Surrogate-model predictions for known or invented materials (not calculations):

[ML-r2SCAN] Y₅Ge₃/ZnO (10-10) interface: interfacial energy = -3.8 J/m2
[ML-r2SCAN] CaPb3 on c-BN(110): interfacial energy = 3.0 J/m2
[ML-r2SCAN] RhPb/β-Ga₂O₃ (100) interface: interfacial energy = 1.0 J/m2
[ML-r2SCAN] Ti₂Cu₃/InAs (110) interface: interfacial energy = -0.1 J/m2
[ML-r2SCAN] CuTe on GaN(0001): interfacial energy = 1.5 J/m2
[ML-r2SCAN] Au₃In/InGaAs₂ (110) interface: interfacial energy = 0.4 J/m2
[ML-r2SCAN] AuCu/Si (111) interface, with S segregation: interfacial energy = 0.4 J/m2
[ML-r2SCAN] TaCr₂/InP (100) interface: interfacial energy = 0.5 J/m2